crystal, space group, case, theory, remark, result
Eu5Si3, I41/amd, -, ML-r2SCAN+rVV10, -, spin polarisation of current 17 %
hexagonal tungsten aluminum tin carbide (W₆₄Al₃₁SnC₃₂), P6̄m2, -, ML-r²SCAN, -, cohesive energy 6.96 eV/atom
orthorhombic Sc₆Zn₅ intermetallic, Immm, -, ML-r²SCAN, -, resistivity times mean free path 18.0 ×10⁻¹⁶ Ω m²
orthorhombic TiCoZnCu intermetallic, Pmmm, -, ML-r²SCAN, -, longitudinal sound speed 5.51 km/s
tetragonal AgPt₄ intermetallic, I4/m, -, ML-r²SCAN, -, resistivity times mean free path along worst axis 13.0 ×10⁻¹⁶ Ω m²
SrNdAuS3, Pnma, "(001) surface, from the bulk band edges", ML-HSE06, 4f levels left out, electron affinity 2.30 eV
tetragonal Ba₄Ga₂Te₂Se₅, P4/mbm, -, ML-r2SCAN+rVV10, -, hole density of states mass 1.83 m_e
tetragonal Zr₄Fe₃Ir intermetallic, I4/mmm, -, ML-r²SCAN, -, spin polarisation at Fermi level 23 %
orthorhombic Rb₃VGa₂Si₃Au₃, Pna2₁, -, ML-r²SCAN, -, gap slope with pressure -12 meV/GPa
tetragonal CaY₄Au₅ intermetallic, P4/mmm, -, ML-r²SCAN, -, interband ε2 (1.5 eV) 6.18
HfNb4InNi9Pd6, Pmm2, -, ML-r²SCAN, -, resistivity times mean free path 23.2 ×10⁻¹⁶ Ω m²
Ba5In9Sn4Ge4Au3, P-4m2, -, ML-r²SCAN, -, Debye temperature 167 K